Si [No. 227], substitutional carbon dopant (CSi), growth conditions most conducive to defect formation by ML-r2SCAN with HSE06 band edges (remark: further charges may be stable) => formation energy with Fermi level at valence band top (charge 0) 2.17 eV
BiInTeS2 [No. 11], magnesium dopant on an indium site (MgIn), growth conditions most conducive to defect formation by ML-r2SCAN+rVV10 with HSE06 band edges (remark: further charges may be stable) => formation energy with Fermi level at valence band top (charge 0) 1.28 eV
HGaO2 [No. 122], native oxygen interstitial (O_{i}), growth conditions most conducive to defect formation by ML-r2SCAN with HSE06 band edges (remark: further charges may be stable) => formation energy with Fermi level at valence band top (charge 0) 3.11 eV
Ag2CdGeSe4 [No. 121], aluminum dopant on a germanium site (AlGe), growth conditions most conducive to defect formation by ML-r2SCAN+rVV10 with HSE06 band edges (remark: further charges may be stable) => formation energy with Fermi level at valence band top (charge 0) 0.79 eV